These calculated values have been blurred a little, so none is exact

Within approximate HSE06, the 0 state of interstitially diffusing Pd in SiGe, ordered as zinc blende (the real alloy is random) is found to have a migration barrier (in all three dimensions) of 0.1 eV. The 0 state of mobile interstitial Ar in GeO2 (α-quartz) was studied in approximate HSE06, where its activation energy for migration (along [0 0 1]) equals 0.32 eV. Y_In–V_In pair in charge state -3 in In2O3 (Ia-3) (bixbyite) was studied in approximate r2SCAN, where its activation energy for migration (in all three dimensions) equals 2.38 eV. Within approximate HSE06, Ti_int(+2) in WS2 (bulk 2H, unpaired electrons: 2) (remark: r2SCAN's barrier changed by -0.15 eV from the smaller supercell to the larger, so it may not be converged in the cell's size) is found to have a hopping barrier for long-range diffusion (within the (0 0 1) plane) of 0.63 eV. Within approximate HSE06, mobile interstitial Mg in the +2 charge state in HfSiO4 (zircon-type) is found to have a migration energy (along [0 0 1]) of 0.22 eV. Br atom at an interstitial site carrying total charge +1 in tetragonal SrTiO3 was studied in approximate r2SCAN (remark: The lowest form's or the saddle's largest moves, in the smaller cell and then in HSE06, add up to over 0.8 Å, so HSE06's value is less sure), where its hopping barrier for long-range diffusion (in all three dimensions) equals 1.31 eV. Within approximate r2SCAN, S on interstitial sites carrying total charge +2 in Sc2O3 (bixbyite) is found to have a migration barrier (in all three dimensions) of 1.02 eV. Within approximate HSE06, the Mn interstitial, q = +1 in GaSb (zinc-blende, unpaired electrons: 4) is found to have a long-range migration barrier (in all three dimensions) of 0.28 eV.